Machine-learning estimates, not calculations

[surrogate r2SCAN+rVV10] Pm-3m YPt3(100) on Pm-3m YMg(110): ideal work of separation = 4.53 J/m2
[surrogate r2SCAN+rVV10] film of LaCuO2 (11-20) on ScPO4 (110): ideal work of separation = 0.69 J/m2
[surrogate r2SCAN+rVV10] Ce (001) on top of BaWO4 (101) (scheelite type) (remark: this method failed a lab check: a work of adhesion's change between two substrates): ideal work of separation = 0.81 J/m2
[surrogate r2SCAN+rVV10] P63/mmc CuS(0001) on Pm-3m FeNi3(111): ideal work of separation = 2.57 J/m2
[surrogate r2SCAN+rVV10] P63/mmc NbSe2(0001) on Fm-3m Au(110): ideal work of separation = 1.24 J/m2
[surrogate r2SCAN+rVV10] film of Ta4AlC3 (0001) on La4Ti3O12 (0001) (remark: this method failed a lab check: work of separation): ideal work of separation = 1.68 J/m2
[surrogate r2SCAN+rVV10] Y (0001) on top of B-terminated TaB2 (0001) (aluminium diboride type) (remark: this method has passed no lab check, and failed one on pairs that react): ideal work of separation = 4.33 J/m2
[surrogate r2SCAN+rVV10] Os (0001) on top of La-terminated La2SiO5 (010) (X1 oxyorthosilicate type) (remark: this method failed a lab check: a work of adhesion's change between two substrates): ideal work of separation = 1.1 J/m2